ML estimates for materials that may not exist (not simulated directly):

Compound & Symmetry & System & Functional & Remark & Result \\
\hline
monoclinic Cs8KYZr3As8 & C2 & Y(i) migration, ion charge: 3, path: the easiest & ML-r2SCAN on a learned potential's paths & - & diffusion barrier 0.87 eV \\
InAs1−xPx (x = 0.5)/Al0.5Ga0.5As0.25Sb0.75 heterostructure grown on ZnSe0.3125Te0.6875(110) & - & - & ML-HSE06 + spin-orbit coupling & this method failed a lab check & CBO (Al0.5Ga0.5As0.25Sb0.75 − InAs0.5P0.5) 0.92 eV \\
amorphous Zn50Ca29Si13Mg8 oxide & - & - & ML-r2SCAN+rVV10 & a learned potential made the glass & elastic modulus 82 GPa \\
PtTe/single-layer PdS2 junction & - & - & ML-r2SCAN+rVV10 & - & rigid work of separation 0.32 J/m² \\
Cmcm BaPd(111) on Pnma SrCaSn(001) & - & - & ML-r2SCAN+rVV10 & this method failed a lab check & work of separation per unit area 1.05 J/m² \\
monoclinic Ba4As2IBr & P2/m & - & ML-HSE06 & - & estimated VBM–CBM gap 1.69 eV \\
monoclinic AgSc(SeO4)2 & C2/m & - & ML-HSE06 & - & high-frequency dielectric constant 2.97 \\
ZnO (11−20)–Sr (111) interface & - & - & ML-r2SCAN+rVV10 with HSE06 band edges & - & electron Schottky barrier -0.38 eV \\
SrxPb1−xSnO3 (x = 0.5)/BaxCa1−xZrO3 (x = 0.5) heterostructure grown on PbSnO3(001) & - & - & an ML model of a dielectric-dependent hybrid + spin-orbit coupling & this method failed a lab check & VBO (Sr0.5Pb0.5SnO3 − Ba0.5Ca0.5ZrO3) 0.95 eV \\
Ti4ZnC2Sb & P63/mmc & - & ML-r²SCAN & - & bulk modulus B0 141 GPa \\
Hf4Be2CrAu6 & P63/mmc & - & ML-r²SCAN & - & bulk modulus B0 156 GPa \\
monoclinic Sn5C & Pc & neutral carbon vacancy defect (Vac(C)), C-rich & ML-r²SCAN & - & formation energy 1.54 eV \\